Estimated by a model fitted to DFT

{"formula": "α-Al2O3", "sg": "R-3c", "case": "Li_i–V_O complex", "xc": "ML-estimated HSE06 hybrid DFT", "binding energy for Fermi energy at the conduction band edge (> 0 is attractive) [eV]": 2.14}
{"formula": "4H-SiC", "sg": "P63mc", "case": "vanadium (V, which isn't a vacancy) on Si's site next to interstitial Cu", "xc": "estimated HSE06 hybrid DFT", "binding energy for neutral defects (> 0 is attractive) [eV]": 2.05}
{"formula": "monoclinic HfO2", "case": "N_i–Cu_i complex", "xc": "ML-estimated HSE06 hybrid DFT", "binding energy for Cu_i^•• + N_i^• → (Cu_i–N_i)^••• (> 0 is attractive) [eV]": -0.03}